Estimates from a network trained on simulations for possibly hypothetical materials.

| compound | symmetry | functional | optical dielectric constant (real part, 633 nm) |
|---|---|---|---|
| Ti2MoGe | P4/mmm | ML-r2SCAN | 6.5 |